Estimates, from a fitted model

# ML-estimated IP [electronvolts]; ML-estimated band gap [electronvolts]; ML-estimated static dielectric constant
Sn0.4983Ge0.4983Te, 4.9 0.41 29.7
PtH$_5$CBr$_3$N$_2$, 6.2 2.30 4.91
H8C2SeBr2N4O2, 7.2 3.85 4.94
CaCuSeF, 4.8 2.92 12.9
CH$_6$NHfF$_3$, 7.7 5.62 6.7
MgTeH$_{10}$N$_2$C$_3$, 5.8 3.10 4.89
KPbCl3, 7.3 3.57 18.5
KCe$_2$HO$_3$, 2.3 2.04 16.7
Cs$_3$P, 1.8 1.05 13.2
LiSnCl$_3$, 7.1 3.94 13.3
ZrTi2N4, 5.0 0.99 78
CaIn$_2$Se$_4$, 6.4 2.16 13.5
CH$_5$N$_2$GeBr$_3$, 6.5 2.98 4.83
CsBeI$_3$, 6.2 4.75 6.0
BaNa$_4$Cd$_3$P$_4$, 3.8 1.25 16.9
K$_3$DyAs$_2$, 2.4 0.88 12.1
In$_{0.48}$Sc$_{5.52}$WO$_{12}$ (space group R$\bar{3}$, No. 148), 7.6 3.91 26.0
AsSe$_4$Sm, 5.9 1.37 13.9
BaCuHSe, 4.2 2.35 11.7
CH$_6$FSnBr$_3$, 6.5 3.20 6.5
KNbN$_2$, 3.9 2.34 16.5
Cr$_{0.15}$Ne$_{0.85}$, 10.5 8.73 3.88